# A fitted model's guesses for known or invented materials

| Formula | Space group | Theory | Zero-frequency electronic refractive index |
|---|---|---|---|
| SnCa3Cl8 | R-3m, #166 | ML-r2SCAN+rVV10 shifted to the HSE06 gap | 1.81 |